Machine-learning estimates for materials that may not exist (not simulated directly)

When a F-43m CuCl(110)/P42/mnm Bi2MgO6(110) stack is calculated with ML-r²SCAN+rVV10 with HSE06 band edges, the valence band offset ΔEv (positive if lower in Bi2MgO6) is 0.95 eV.